Surrogate-model predictions

[ML-estimated r²SCAN+rVV10] PtTe2(0001) (P-3m1) grown on MoGe2(001) (Pnma): work of separation = 1.46 J/m²
[ML-estimated r²SCAN+rVV10] Pm-3n V3Si(111) on I41md TaP(001): work of separation = 5.21 J/m²
[ML-estimated r²SCAN+rVV10] YSi2(10-11) (P6/mmm) grown on ThP(100) (Fm-3m): work of separation = 1.22 J/m²
[ML-estimated r²SCAN+rVV10] P42/mnm IrO2(100) on F-43m CdSe(110) (remark: this method failed a lab check: work of separation): work of separation = 1.22 J/m²
[ML-estimated r²SCAN+rVV10] Fm-3m NbN(100) on P-3m1 Sm2O2Se(01-11) (remark: this method failed a lab check: work of separation): work of separation = 1.46 J/m²
[ML-estimated r²SCAN+rVV10] Cmcm ScGe2(010) on Pm-3m CsAu(100) (remark: this method failed a lab check: work of separation): work of separation = 1.14 J/m²
[ML-estimated r²SCAN+rVV10] P63/mmc Er(0001) on P21/c MoO2(010): work of separation = 3.87 J/m²
[ML-estimated r²SCAN+rVV10] Pnma GdAlO3(100) on F-43m SiC(110): work of separation = 3.13 J/m²
[ML-estimated r²SCAN+rVV10] HoTl(100) (Pm-3m) grown on V3Si(110) (Pm-3n): work of separation = 3.59 J/m²
[ML-estimated r²SCAN+rVV10] Sn(100) in contact with TiB(210) (remark: this method has passed no lab check, and failed one on pairs that react): work of separation = 2.4 J/m²
[ML-estimated r²SCAN+rVV10] Zr(10-10) (P6_3/mmc) grown on MoTe2(001) (P2_1/m): work of separation = 1.85 J/m²
[ML-estimated r²SCAN+rVV10] Sc2C(0001) (P-3m1) grown on SiO2(100) (P4_12_12) (remark: this method failed a lab check: work of separation): work of separation = 3.33 J/m²
[ML-estimated r²SCAN+rVV10] Fm-3m Cu(100) on P42/mnm TaO2(110): work of separation = 1.55 J/m²
[ML-estimated r²SCAN+rVV10] Pa-3 RuS2(100) on P-4m2 AlInP2(001) [zincblende (100)]: work of separation = 1.33 J/m²
[ML-estimated r²SCAN+rVV10] Pr2O3(0001) (P-3m1) grown on YF3(101) (Pnma): work of separation = 1.17 J/m²
[ML-estimated r²SCAN+rVV10] TbZn(111) (Pm-3m) grown on MgBr2(0001) (P-3m1) (remark: this method failed a lab check: work of separation): work of separation = 0.74 J/m²
[ML-estimated r²SCAN+rVV10] I4/mcm Hf2Si(211) on Fm-3m Ca(100): work of separation = 1.83 J/m²
[ML-estimated r²SCAN+rVV10] RuAl(110) (Pm-3m) grown on Pt(110) (Fm-3m): work of separation = 4.3 J/m²
[ML-estimated r²SCAN+rVV10] ScB2(10-11) (P6/mmm) grown on Zr2InN(10-10) (P6_3/mmc): work of separation = 1.73 J/m²
[ML-estimated r²SCAN+rVV10] BiOCl(001) (P4/nmm) grown on Mg3Sb2(0001) (P-3m1): work of separation = 0.49 J/m²
[ML-estimated r²SCAN+rVV10] BeSe(110) (F-43m) grown on MgNb2O6(100) (Pbcn): work of separation = 0.78 J/m²
[ML-estimated r²SCAN+rVV10] LiPd(0001) (P-6m2) grown on Ca2AsI(10-14) (R-3m) (remark: this method failed a lab check: work of separation): work of separation = 1.29 J/m²
[ML-estimated r²SCAN+rVV10] I41md NbP(101) on Pm-3m LaPd3(100): work of separation = 3.41 J/m²
[ML-estimated r²SCAN+rVV10] AlSb(110) (F-43m) grown on MgSiAs2(100) (I-42d): work of separation = 1.07 J/m²